Machine-learning estimates, not calculations

tetragonal ZrO2, mobile interstitial Mn carrying total charge +2 by ML-HSE06 -> migration enthalpy 2.19 eV
SiC (P63mc), Mn in interstitial configuration with charge +1, 4H by ML-predicted HSE06 -> energy barrier for diffusion (excluding formation) 3.36 eV
GaAs, Cr on interstitial sites in charge state +2, zinc-blende by ML-estimated HSE06 -> activation energy for migration 0.8 eV
Mo, Mo-site N with an adjacent Mo vacancy, bcc by surrogate r2SCAN -> migration barrier 1.44 eV
Sc2O3 (Ia-3), vanadium migration by the interstitial mechanism, bixbyite, charge +2 by ML-estimated r2SCAN meta-GGA -> migration barrier 2.29 eV
InP, Sr substituting In and migrating via a In vacancy, q = -4, zinc-blende by ML-r2SCAN -> energy barrier for diffusion (excluding formation) 2.09 eV
HfZrO4 (Pc), manganese migration by the interstitial mechanism, ordered ferroelectric, charge +2 by surrogate r2SCAN -> diffusion barrier 2.42 eV
MgO, As_Mg–V_Mg complex, q = -1, rock-salt by surrogate r2SCAN -> hopping barrier for long-range diffusion 2.55 eV
HfO2, interstitial Pd atom in the +1 charge state, polar orthorhombic by ML-HSE06 -> migration barrier 1.81 eV
Ti (P63/mmc), vacancy-mediated beryllium diffusion, hcp, on Ti's site, paired with a vacancy of Ti by ML-predicted r2SCAN -> activation energy for migration 0.87 eV
Si (Fd-3m), Zr_i^0, diamond-cubic by ML-HSE06 -> kinetic barrier to long-range diffusion 2.22 eV
Cu2O, B_int carrying total charge +3, cuprite by surrogate HSE06 -> migration energy 0.92 eV